Machine-learning estimates, not calculations

{"compound": "4H-SiC", "space_group": "P63mc", "system": "Ge_Si–Li_i pair", "method": "ML-estimated HSE06", "binding energy ((Ge_Si-Li_i)^+ from Ge_Si^0 + Li_i^+, energy cost of separating the pair) [eV]": 0.12}
{"compound": "wurtzite AlN", "space_group": "P63mc", "system": "Cl_N–Ga_Al pair", "method": "ML-predicted HSE06", "binding energy ((Cl_N-Ga_Al)^0 from Cl_N^0 + Ga_Al^0, energy cost of separating the pair) [eV]": 0.67}
{"compound": "anatase (titanium dioxide)", "system": "K at the Ti position paired with Nb at the Ti position", "method": "estimated HSE06", "binding energy (Fermi energy at the conduction band edge, energy cost of separating the pair) [eV]": 0.3}
{"compound": "diamond cubic Si", "space_group": "Fd-3m", "system": "substitutional selenium neighboring an interstitial vanadium atom", "method": "ML-estimated HSE06", "binding energy (Fermi energy at the valence band edge, energy cost of separating the pair) [eV]": -0.53}
{"compound": "α-quartz SiO2", "space_group": "P3221", "system": "interstitial H next to interstitial Na", "method": "estimated HSE06", "binding energy (neutral pair from neutral constituents, energy cost of separating the pair) [eV]": 4.47}
{"compound": "rutile GeO2", "space_group": "P42/mnm", "system": "Ga_Ge–Mg_Ge pair", "method": "ML-predicted HSE06", "binding energy ((Ga_Ge-Mg_Ge)^0 from Ga_Ge^0 + Mg_Ge^0, energy cost of separating the pair) [eV]": 0.79}
{"compound": "monoclinic HfO2", "system": "F_O–Cu_i pair", "method": "ML-predicted HSE06", "binding energy ((F_O-Cu_i)^2- from F_O^- + Cu_i^-, energy cost of separating the pair) [eV]": 1.06}
{"compound": "cubic Sc2O3", "space_group": "Ia-3", "system": "Ga on Sc's site next to interstitial Na", "method": "estimated HSE06", "binding energy (neutral pair from neutral constituents, energy cost of separating the pair) [eV]": 0.81}